Calculated results with some random noise added

Calculations on Sc on Hf's site next to Ti on Hf's site in HfZrO4 [Pc] (an ordered alloy) with approximate HSE06 (remark: the host may rearrange around Sc_Hf–Ti_Hf(+1); the host may rearrange around Sc_Hf–Ti_Hf(+2)) yield a transition level ε(2+/+) measured from the VBM of 0.26 eV.
With approximate HSE06, we obtain for the Li–vacancy complex (Li$_\text{Zn}$–V$_\text{O}$) in indium gallium zinc oxide (InGaZnO$_4$) [P2/m] (modeled as an ordered alloy) an association energy (energy cost of separating the pair) for neutral pair from neutral constituents of 2.3 eV.
With approximate HSE06, we obtain for the Si–Si complex (Si$_\text{N}$–Si$_\text{N}$) in β-trisilicon tetranitride an association energy (energy cost of separating the pair) for Fermi level in the middle of the gap of 3.6 eV.
Calculations on the Mn–Be complex (Mn$_\text{Ga}$–Be$_\text{i}$) in gallium(III) nitride (GaN) with approximate HSE06 yield an association energy (energy cost of separating the pair) for Mn$_\text{Ga}^{+}$ + Be$_\text{i}^{2+}$ → (Mn$_\text{Ga}$–Be$_\text{i}$)$^{3+}$ of -0.36 eV.